# Properties predicted by machine learning for possibly hypothetical materials

With ML-r²SCAN+rVV10 with HSE06 band edges, we obtain for Nb on W's site in WMoS4 [Cmm2] (remark: further charges may be stable) a (0/-) level relative to the valence band maximum of 0.08 eV.
Calculations on a-Ge–Sb–Se (7 at.% Ge, 30 at.% Sb and 63 at.% Se) with ML-r²SCAN with HSE06's shift (remark: a learned potential made the glass; this method failed a lab check) yield a predicted band gap energy by the Tauc method of 1.50 eV.
Calculations on trigonal Ca₄O₂(CO₄) [P3̄] with ML-DFT (r2SCAN) yield an effective hole mass of 5.8 m_0.
With ML-r²SCAN+rVV10, we obtain for a-Si-Zr-O-N (cation ratio Si:Zr = 94:6, N/(N+O) = 0.81) (remark: a learned potential made the glass) an elastic modulus (E) of 219 GPa.
With ML-G0W0 with spin-orbit coupling, we obtain for orthorhombic Na₄ZrTe₂O₂ [Pmn2₁] a predicted band gap of 4.08 eV.
With ML-hybrid DFT (HSE06), we obtain for the (001) surface of Zn2GaO4 [P21/c] (from the bulk band edges) an ionization energy of 7.72 eV.
Calculations on α-In₂Se₃ monolayer (tetrahedral In down)/Cd (101̄0) with ML-r²SCAN+rVV10 yield an unrelaxed separation energy per unit area of 0.32 J/m².
Calculations on a missing Se atom (VSe) in monoclinic Cu₂CdSiSePo₃ [Cm] with ML-r²SCAN with HSE06 band edges (remark: further charges may be stable) yield a (0/-) level relative to the valence band maximum of 0.47 eV.
With ML-DFT (r2SCAN), we obtain for monoclinic Sr₉Bi₃Ir₈O₃₆ [C2] a G-modulus of 43.2 GPa.
With ML-DFT (r2SCAN), we obtain for a-AlSiTaOx (Al:Si:Ta = 78:17:5) (remark: a learned potential made the glass) a formation energy E_f of -3.07 eV/atom.
With ML-hybrid DFT (HSE06), we obtain for t-lanthanum orthoniobate a predicted band gap of 5.87 eV.
Calculations on amorphous Si83Mg17 oxide with ML-r²SCAN+rVV10 (remark: a learned potential made the glass) yield a mass density of 2.35 g/cm³.